Approximate values: calculated results with some random noise added.

Turning to migration of the N_O–Va_O pair in Al1 La1 O3 (R-3c, rhombohedral, charge state +1), the approximate DFT-HSE06 highest transition-state energy among solute hops amounts to 0.57 eV.
Within the approximate DFT-r2SCAN approximation, the charge-state transition level (2-/3-) referenced to the VBM for the Va_Hf–Va_O pair in hafnon (HfSiO₄) takes the value about 3.35 eV.
For the metastable charge-state transition level (0/-) under the CBM of Cl on Te's site next to a vacancy of Te in ZnTe (F-43m) (remark: Cl_Te–v_Te(0) can rearrange into a lower defect; the host may rearrange around Cl_Te–v_Te(0); the host may rearrange around Cl_Te–v_Te(-1)), approximate DFT-HSE06 yields 1.57 eV.
For reference, the approximate r²SCAN with HSE06 band edges ΦBn for Zr₂Ni on Ge(100) (remark: this method failed its lab check) is 0.1 eV.
The CBM of AlAs₀.₆₈₇₅P₀.₃₁₂₅ relative to AlAs₀.₄₃₇₅P₀.₅₆₂₅ obtained with approximate HSE06 + spin-orbit coupling for the interface of AlAs₀.₄₃₇₅P₀.₅₆₂₅ with AlAs₀.₆₈₇₅P₀.₃₁₂₅, coherently strained to (001)-oriented GaAs is about 0.15 eV.
If you need the change in electron Schottky barrier height for a-Ti₀.₅₀Si₀.₅₀/Si (contact sample 2, dopant: Ga_Si, plane 3, site 1, NN: 4 Si), approximate HSE06 + spin-orbit coupling gives 0.2 eV.
The table lists the approximate r²SCAN (Ansatz, unrelaxed) segregation energy ΔE_seg vs. bulk for As replacing Si in atomic plane 2 of the interface between amorphous Ti₀.₅₀Si₀.₅₀ and Si (site 7, coordinated to 2 Ti and 4 Si, wide sample 1) as about -0.50 eV.
When the In_Ga–Va_N pair in Ga1 N1 is treated with approximate DFT-HSE06, the association energy (positive if bound) for In_Ga⁰ + Va_N⁺ → (In_Ga–Va_N)⁺ is about 0.5 eV.
Within approximate DFT-r2SCAN, the lowest calculated energy vs. the NN pair (charge +1, separation 4.37 Å) for the Sc_Al–Si_Al pair in Al1 N1 comes to -0.02 eV.
The three-dimensional migration energy that approximate DFT-HSE06 assigns to tin interstitial migration in O2 Ti1 (I4₁/amd, anatase, charge state +4) (remark: In r2SCAN a form with the displaced host atom further from the guest, or the host further rearranged, lies up to 0.2 eV below the lowest compact form) is about 1.7 eV.
The predicted VBM of Al₀.₇₅Ga₀.₂₅As relative to Al₀.₆₂₅Ga₀.₃₇₅As₀.₅₆₂₅P₀.₄₃₇₅ for Al0.75Ga0.25As/Al0.625Ga0.375As0.5625P0.4375 on AlAs0.6875P0.3125(001), using approximate HSE06 + spin-orbit coupling, is about 0.1 eV.
Note that the approximate DFT-r2SCAN shift in band alignment of GaAs with respect to germanium for the oxygen interstitial defect at the interface formed by GaAs on the (001) face of germanium (areal density 0.78 × 10¹⁴ cm⁻²) (remark: a nearly equal site gives another shift) is about 0.04 eV.
Evaluating the segregation energy from bulk InP for O in place of As or P at the interface of In0.5Al0.5As on InP(001) (1.43×10¹⁴ per cm²) with approximate DFT-HSE06 gives -0.37 eV.
